Estimates for ideal, clean interfaces

compound	theory	remark	work of separation [J/m²]
Ti9Se2(010) (Pbam)/BaTe2(112) (I4/mcm)	surrogate r²SCAN+rVV10	this method failed a lab check: work of separation	1.84
Ni3B(010) (Pnma)/Ba3As2O8(0001) (R-3m)	surrogate r²SCAN+rVV10	this method failed a lab check: work of separation	0.96
Cmc21 WP2(010) on Im-3m Mo(110)	surrogate r²SCAN+rVV10	-	3.36
Mg(10-11) (P6_3/mmc)/LiCoO2(0001) (R-3m)	surrogate r²SCAN+rVV10	this method failed a lab check: work of separation	0.45
Im-3m Ta(110) on Fm-3m GeTe(111)	surrogate r²SCAN+rVV10	this method failed a lab check: work of separation	2.96
SnO2(100) (P4_2/mnm)/YNiBi(110) (F-43m)	surrogate r²SCAN+rVV10	-	1.79
Ag(111) (Fm-3m)/AgLaOS(001) (P4/nmm)	surrogate r²SCAN+rVV10	this method failed a lab check: work of separation	1.41
Pm-3n V3Ge(110) on Pm-3m Cu3Au(111)	surrogate r²SCAN+rVV10	-	3.63
Nb(110) (Im-3m)/SrSi6N8(110) (Imm2)	surrogate r²SCAN+rVV10	this method failed a lab check: work of separation	3.69
BaZrN2(001) (P4/nmm)/LiAlGe(110) (F-43m)	surrogate r²SCAN+rVV10	-	0.86
Tc(10-10) (P6_3/mmc)/W(111) (Im-3m)	surrogate r²SCAN+rVV10	-	5.3
Ni3B(011) (Pnma)/LaRh2(110) (Fd-3m)	surrogate r²SCAN+rVV10	-	4.42
KO(010) (Cmce)/CuGaSe2(110) (I-42d)	surrogate r²SCAN+rVV10	-	0.42
Ir3Si(101) (I4/mcm)/Ti2AlC(0001) (P6_3/mmc)	surrogate r²SCAN+rVV10	-	6.28
Ti5Te4(100) (I4/m)/MoO3(100) (Pnma)	surrogate r²SCAN+rVV10	this method failed a lab check: work of separation	1.16
P4132 Ta3Al2C(110) on Fm-3m Ni(110)	surrogate r²SCAN+rVV10	-	4.47